Within ML-HSE06 with spin–orbit coupling, the In0.5Ga0.5As0.5Sb0.5–InP heterointerface, pseudomorphic on GaSb(001) (remark: this method failed a lab check) is found to have a valence band offset of In0.5Ga0.5As0.5Sb0.5 with respect to InP of 0.57 eV.

Within ML-HSE06 with spin–orbit coupling, In0.0625Al0.9375N/Al0.375Ga0.625N on GaN(10−10) (remark: this method failed a lab check) is found to have a valence band offset of In0.0625Al0.9375N with respect to Al0.375Ga0.625N of -0.33 eV.

Within ML-HSE06 with spin–orbit coupling, the Zn0.4375Mg0.5625S0.6875Te0.3125–CdTe heterointerface, pseudomorphic on GaAs(110) (remark: this method failed a lab check) is found to have a valence band offset of Zn0.4375Mg0.5625S0.6875Te0.3125 with respect to CdTe of -1.30 eV.

Within ML-HSE06 with spin–orbit coupling, the Al0.5In0.5Sb–Ga0.5In0.5Sb heterointerface, pseudomorphic on InP(001) (remark: this method failed a lab check) is found to have a valence band offset of In0.5Al0.5Sb with respect to In0.5Ga0.5Sb of -0.23 eV.

the AlAs–In0.125Al0.125Ga0.75As0.8125Sb0.1875 heterointerface, pseudomorphic on GaAs(001) was studied in ML-HSE06 with spin–orbit coupling (remark: this method failed a lab check), where its valence band offset of AlAs with respect to In0.125Al0.125Ga0.75As0.8125Sb0.1875 equals -0.88 eV.

Within ML-HSE06 with spin–orbit coupling, Si0.96875Ge0.03125/Si0.75Ge0.25 on Si(001) (remark: this method failed a lab check) is found to have a valence band offset of Si0.96875Ge0.03125 with respect to Si0.75Ge0.25 of -0.23 eV.

Within ML-HSE06 with spin–orbit coupling, In0.3125Ga0.6875As0.75Sb0.25/Al0.0625Ga0.9375As on InP(001) (remark: this method failed a lab check) is found to have a valence band offset of In0.3125Ga0.6875As0.75Sb0.25 with respect to Al0.0625Ga0.9375As of 0.14 eV.

Within ML-HSE06 with spin–orbit coupling, the Ge0.25Si0.75–Al0.25In0.75P heterointerface, pseudomorphic on Si0.75Ge0.25(001) (remark: this method failed a lab check) is found to have a valence band offset of Si0.75Ge0.25 with respect to In0.75Al0.25P of 0.23 eV.

the In0.4375Ga0.5625As0.125P0.875–GaSb0.25As0.75 heterointerface, pseudomorphic on InP(001) was studied in ML-HSE06 with spin–orbit coupling (remark: this method failed a lab check), where its valence band offset of In0.4375Ga0.5625As0.125P0.875 with respect to GaAs0.75Sb0.25 equals -0.48 eV.

the Zn0.625Mg0.375Se0.3125Te0.6875–CdSe heterointerface, pseudomorphic on InAs0.375P0.625(001) was studied in ML-HSE06 with spin–orbit coupling (remark: this method failed a lab check), where its valence band offset of Zn0.625Mg0.375Se0.3125Te0.6875 with respect to CdSe equals 0.46 eV.

Within ML-HSE06 with spin–orbit coupling, In0.875Ga0.125P/GaAs0.1875Sb0.8125 on In0.8125Al0.1875P(001) (remark: this method failed a lab check) is found to have a valence band offset of In0.875Ga0.125P with respect to GaAs0.1875Sb0.8125 of -1.19 eV.

the Al0.25In0.75As–In0.75Al0.1875Ga0.0625As0.75Sb0.25 heterointerface, pseudomorphic on InP(001) was studied in ML-HSE06 with spin–orbit coupling (remark: this method failed a lab check), where its valence band offset of In0.75Al0.25As with respect to In0.75Al0.1875Ga0.0625As0.75Sb0.25 equals -0.39 eV.

Within ML-HSE06 with spin–orbit coupling, the Sn0.0625Ge0.9375–Si0.28125Ge0.65625Sn0.0625 heterointerface, pseudomorphic on Si0.5Ge0.5(001) (remark: this method failed a lab check) is found to have a valence band offset of Ge0.9375Sn0.0625 with respect to Si0.28125Ge0.65625Sn0.0625 of 0.27 eV.

Within ML-HSE06 with spin–orbit coupling, the InAs–GaAs heterointerface, pseudomorphic on Zn0.0625Cd0.9375Se(001) (remark: this method failed a lab check) is found to have a valence band offset of InAs with respect to GaAs of -0.26 eV.

GaAs0.6875P0.3125/Al0.3125Ga0.6875As on GaAs(110) was studied in ML-HSE06 with spin–orbit coupling (remark: this method failed a lab check), where its valence band offset of GaAs0.6875P0.3125 with respect to Al0.3125Ga0.6875As equals 0.08 eV.

Within ML-HSE06 with spin–orbit coupling, the Ge0.25Si0.75–GaAs heterointerface, pseudomorphic on GaAs(001) (remark: this method failed a lab check) is found to have a valence band offset of Si0.75Ge0.25 with respect to GaAs of 0.06 eV.

Within ML-HSE06 with spin–orbit coupling, the Hg0.625Zn0.375S0.8125Te0.1875–In0.875Ga0.125As0.875Sb0.125 heterointerface, pseudomorphic on GaAs0.0625Sb0.9375(001) (remark: this method failed a lab check) is found to have a valence band offset of Hg0.625Zn0.375S0.8125Te0.1875 with respect to In0.875Ga0.125As0.875Sb0.125 of -0.41 eV.

Within ML-HSE06 with spin–orbit coupling, the InAs–In0.5Al0.25Ga0.25As heterointerface, pseudomorphic on Zn0.625Cd0.375Se(001) (remark: this method failed a lab check) is found to have a valence band offset of InAs with respect to In0.5Al0.25Ga0.25As of 0.31 eV.

Within ML-HSE06 with spin–orbit coupling, Si0.6875Ge0.3125/Si0.8125Ge0.1875 on GaAs(110) (remark: this method failed a lab check) is found to have a valence band offset of Si0.6875Ge0.3125 with respect to Si0.8125Ge0.1875 of 0.08 eV.

the Cd0.6875Hg0.3125S–Ga0.25In0.75P heterointerface, pseudomorphic on InP(001) was studied in ML-HSE06 with spin–orbit coupling (remark: this method failed a lab check), where its valence band offset of Hg0.3125Cd0.6875S with respect to In0.75Ga0.25P equals -0.66 eV.

Within ML-HSE06 with spin–orbit coupling, the Ga0.5Al0.5As–In0.4375Ga0.5625As0.25P0.75 heterointerface, pseudomorphic on GaAs(001) (remark: this method failed a lab check) is found to have a valence band offset of Al0.5Ga0.5As with respect to In0.4375Ga0.5625As0.25P0.75 of 0.02 eV.

the AlP0.875As0.125–Al0.6875In0.3125P heterointerface, pseudomorphic on Al0.4375Ga0.5625P(001) was studied in ML-HSE06 with spin–orbit coupling (remark: this method failed a lab check), where its valence band offset of AlAs0.125P0.875 with respect to In0.3125Al0.6875P equals -0.23 eV.

the Ge0.0625Si0.9375–Al0.125In0.875P heterointerface, pseudomorphic on Si0.5Ge0.5(001) was studied in ML-HSE06 with spin–orbit coupling (remark: this method failed a lab check), where its valence band offset of Si0.9375Ge0.0625 with respect to In0.875Al0.125P equals 0.10 eV.

Within ML-HSE06 with spin–orbit coupling, the Ga0.125In0.875P–In0.3125Al0.6875As0.875P0.125 heterointerface, pseudomorphic on InP(110) (remark: this method failed a lab check) is found to have a valence band offset of In0.875Ga0.125P with respect to In0.3125Al0.6875As0.875P0.125 of -0.12 eV.